ML estimates for known or invented materials (not calculations).

Crystal	Space group	Method	Remark	Highest-frequency Γ mode without LO–TO splitting [cm⁻¹]
LuSF	#166	ML-r2SCAN meta-GGA	without LO-TO splitting	394